Machine-learning estimates, not calculations

* Cmcm NbB (001) grown on Pm3̄m VTc (110): surrogate r2SCAN+rVV10 ideal work of separation (W_sep) 4.8 J/m^2
* P4mm PbTiO3(100) on R-3m RbLaS2(10-14): surrogate r2SCAN+rVV10 ideal work of separation (W_sep) 0.8 J/m^2
* Fd3̄m YRh₂ (111) grown on Pm3̄m MgAu (110): surrogate r2SCAN+rVV10 ideal work of separation (W_sep) 2.6 J/m^2
* Pnma BaCu₂Se₂ (101) grown on Fm3̄m PbSe (111): surrogate r2SCAN+rVV10 ideal work of separation (W_sep) 0.7 J/m^2
* Pm3̄m RuAl (110) grown on Fd3̄m ZnRh₂O₄ (110): surrogate r2SCAN+rVV10 (remark: this method failed a lab check: work of separation) ideal work of separation (W_sep) 3.2 J/m^2
* Pnma SrNbO₃ (100) grown on Pnma YScO₃ (001): surrogate r2SCAN+rVV10 (remark: this method failed a lab check: work of separation) ideal work of separation (W_sep) 3.1 J/m^2
* I4̄3d Y₂C₃ (100) grown on P4/mmm BaNb₇O₉ (001): surrogate r2SCAN+rVV10 ideal work of separation (W_sep) 1.7 J/m^2
* Rh(001) on SrMoO4(001) (scheelite structure): surrogate r2SCAN+rVV10 (remark: this method failed a lab check: a work of adhesion's change between two substrates) separation work 1 J/m^2
* Pm3̄m Sc₃InN (100) grown on P4/nmm NdOCl (001): surrogate r2SCAN+rVV10 (remark: this method failed a lab check: work of separation) ideal work of separation (W_sep) 0.7 J/m^2
* Fm-3m CaS(100) on I-42m Cu2ZnGeSe4(001): surrogate r2SCAN+rVV10 ideal work of separation (W_sep) 0.8 J/m^2
* R3̄m Sb (0001) grown on I4/mmm BaO₂ (001): surrogate r2SCAN+rVV10 (remark: this method failed a lab check: work of separation) ideal work of separation (W_sep) 0.4 J/m^2
* ThO₂ (111) (fluorite structure) covered by Sn (100): surrogate r2SCAN+rVV10 (remark: this method failed a lab check: a work of adhesion's change between two substrates) separation work 0.5 J/m^2